Surrogate-model predictions for possibly hypothetical materials (not calculations)

ML-r²SCAN run on MgZn2MoN4 (space group F-43m) finished: zero-point energy = 72 meV/atom
ML-r²SCAN run on Rb2Ba2NpO6 (space group C2/m) finished: zero-point energy = 42 meV/atom
ML-r²SCAN+rVV10 run on Sb2SiSe5 (space group Cmc2_1) finished: zero-point energy = 28 meV/atom
ML-r²SCAN run on TlAu2S (space group P1) finished: zero-point energy = 21 meV/atom
ML-r²SCAN+U run on Rb4Np2CoCl16 (space group C2/c) finished: zero-point energy = 25 meV/atom
ML-r²SCAN+U run on In3Si2MoSe4O6 (space group P1) finished: zero-point energy = 58 meV/atom
ML-r²SCAN+rVV10 run on CdZnGaAsS2 (space group P3m1) finished: zero-point energy = 35 meV/atom
ML-r²SCAN+rVV10 run on ordered ZnI2.5Cl0.5 (space group C222_1) finished: zero-point energy = 19 meV/atom
ML-r²SCAN run on Ba3B2N4 (space group P2_12_12_1) finished: zero-point energy = 74 meV/atom
ML-r²SCAN+U+rVV10 run on NaMn5Tl7Br10Cl10 (space group P312) finished: zero-point energy = 20 meV/atom
ML-r²SCAN+rVV10 run on Ga3Se4 (space group P-1) finished: zero-point energy = 29 meV/atom
ML-r²SCAN+rVV10 run on In2SiTe (space group I-42d) finished: zero-point energy = 29 meV/atom
ML-r²SCAN+rVV10 run on Ca2ZnNAs (space group P2_1/m) finished: zero-point energy = 41 meV/atom
ML-r²SCAN run on K2Li12Te7 (space group P-3) finished: zero-point energy = 36 meV/atom
ML-r²SCAN+rVV10 run on Tl2Se3 (space group Cmc2_1) finished: zero-point energy = 17 meV/atom
ML-r²SCAN+U+rVV10 run on K2TiVBr6 (space group I-4m2) finished: zero-point energy = 21 meV/atom
ML-r²SCAN run on K4TiO4 (space group P-1) finished: zero-point energy = 48 meV/atom
ML-r²SCAN run on Ca(OH)Br (space group Pnma) finished: zero-point energy = 105 meV/atom
ML-r²SCAN run on KGdMo2O8 (space group C2/c) finished: zero-point energy = 67 meV/atom
ML-r²SCAN run on IrAs2 (space group Pnnm) finished: zero-point energy = 35 meV/atom
ML-r²SCAN+rVV10 run on In2AlAs3 (space group I-4m2) finished: zero-point energy = 33 meV/atom
ML-r²SCAN run on MgCuSeF (space group P4/nmm) finished: zero-point energy = 36 meV/atom
ML-r²SCAN+U run on Y3TiO6 (space group P-1) finished: zero-point energy = 62 meV/atom
ML-r²SCAN+U run on ordered Mg0.75Cd0.25O (space group P4_2/mnm) finished: zero-point energy = 64 meV/atom
ML-r²SCAN run on SrAg2SiS4 (space group I222) finished: zero-point energy = 36 meV/atom
ML-r²SCAN+rVV10 run on Li2SeCl6 (space group R-3) finished: zero-point energy = 34 meV/atom
ML-r²SCAN run on Ba3SrMg2Te2O12 (space group P-1) finished: zero-point energy = 60 meV/atom
ML-r²SCAN run on BaPr2ZnO5 (space group I4/mcm) finished: zero-point energy = 48 meV/atom
ML-r²SCAN+rVV10 run on MgIn4As4S (space group R3m) finished: zero-point energy = 30 meV/atom
ML-r²SCAN run on ZrCrNiAs3Ru (space group I-4m2) finished: zero-point energy = 33 meV/atom
ML-r²SCAN run on ScTiO3 (space group Pnma) finished: zero-point energy = 67 meV/atom
ML-r²SCAN run on Zn7Al22O40 (space group C2) finished: zero-point energy = 87 meV/atom